Estimates from a network trained on simulations for possibly hypothetical materials

ML-r2SCAN run on Be3Sn2O7 (space group Cmc21) finished: maximum polar LO phonon wavenumber = 999 cm⁻¹
ML-r2SCAN run on BaSc2F8 (space group C2/m, No. 12) finished: maximum polar LO phonon wavenumber = 565 cm⁻¹
ML-r²SCAN+rVV10 and r²SCAN run on ordered CdTe0.25S0.75 (space group Pmm2, No. 25) finished: maximum polar LO phonon wavenumber = 298 cm⁻¹
ML-r2SCAN run on YMg2TaN4 (space group Pmn21, No. 31) finished: maximum polar LO phonon wavenumber = 842 cm⁻¹
ML-r²SCAN+rVV10 and r²SCAN run on ordered ZnTe0.25Se0.75 (space group R3m, No. 160) finished: maximum polar LO phonon wavenumber = 243 cm⁻¹
ML-r2SCAN run on LuRhTeO6 (space group P-31c, No. 163) finished: maximum polar LO phonon wavenumber = 717 cm⁻¹
ML-r2SCAN run on CsY5S8 (space group C2/m) finished: maximum polar LO phonon wavenumber = 363 cm⁻¹
ML-r²SCAN+rVV10 and r²SCAN run on Cd4SSe3 (space group P-4) finished: maximum polar LO phonon wavenumber = 276 cm⁻¹
ML-r²SCAN+U and HSE06 run on MnAlAsO6 (space group P42nm) finished: maximum polar LO phonon wavenumber = 848 cm⁻¹
ML-r²SCAN and r²SCAN+rVV10 run on AlSiS3 (space group P-31m, No. 162) finished: maximum polar LO phonon wavenumber = 589 cm⁻¹
ML-r²SCAN+rVV10 and r²SCAN run on InGaSnSe4 (space group I-4, No. 82) finished: maximum polar LO phonon wavenumber = 256 cm⁻¹
ML-r²SCAN+rVV10 and r²SCAN run on K2GePSe3S3 (space group P-1, No. 2) finished: maximum polar LO phonon wavenumber = 563 cm⁻¹
ML-r²SCAN+rVV10 and r²SCAN run on Po7Te14Mo3Se48 (space group P-6m2, No. 187) finished: maximum polar LO phonon wavenumber = 253 cm⁻¹
ML-r²SCAN+rVV10 and r²SCAN run on ZrNb2Sn3S8O6 (space group P-1, No. 2) finished: maximum polar LO phonon wavenumber = 839 cm⁻¹
ML-r2SCAN run on LaGd3Al4Se8O4 (space group Pca21) finished: maximum polar LO phonon wavenumber = 670 cm⁻¹
ML-r2SCAN run on CaAu2F8 (space group I422, No. 97) finished: maximum polar LO phonon wavenumber = 629 cm⁻¹
ML-r2SCAN run on Zn2NaSeS2 (space group C2/m) finished: maximum polar LO phonon wavenumber = 359 cm⁻¹
ML-PBEsol+U run on ScIrF6 (space group Cm) finished: maximum polar LO phonon wavenumber = 662 cm⁻¹
ML-r²SCAN+U and HSE06 run on RaFe2(As2O7)F2 (space group Pmmn, No. 59) finished: maximum polar LO phonon wavenumber = 941 cm⁻¹
ML-r2SCAN run on LuMn2Al2GeO10 (space group Cmc21, No. 36) finished: maximum polar LO phonon wavenumber = 879 cm⁻¹
ML-r2SCAN run on Na2UGeO6 (space group P42/m, No. 84) finished: maximum polar LO phonon wavenumber = 890 cm⁻¹
ML-r2SCAN run on La6UO12 (space group R-3, No. 148) finished: maximum polar LO phonon wavenumber = 628 cm⁻¹
ML-r²SCAN and r²SCAN+rVV10 run on Ga4GeSb2Te (space group I-42m, No. 121) finished: maximum polar LO phonon wavenumber = 261 cm⁻¹
ML-r²SCAN+rVV10 and HSE06 run on C14H24Cl12GeN8Nb6 (space group Fm-3m) finished: maximum polar LO phonon wavenumber = 3170 cm⁻¹